Estimates for ideal, clean interfaces

Task: estimate the ML-predicted r2SCAN+rVV10 result for Fm-3m LaH2(111) on Pm-3m SrTl(110).
Answer: ideal work of separation (W_sep) 1.1 J/m2

Q: What does ML-predicted r2SCAN+rVV10 give for Li(110) on WSi2(001) (molybdenum disilicide structure) (remark: this method has passed no lab check, and failed one on pairs that react)?
A: The separation work is 2.4 J/m2.

Task: estimate the ML-predicted r2SCAN+rVV10 result for the ZnSb(010)/CuGaS2(103) interface.
Answer: ideal work of separation (W_sep) 0.9 J/m2

Q: What does ML-predicted r2SCAN+rVV10 give for Fm-3m LaS(100) on P21/m HfTe3(001)?
A: The ideal work of separation (W_sep) is 1.4 J/m2.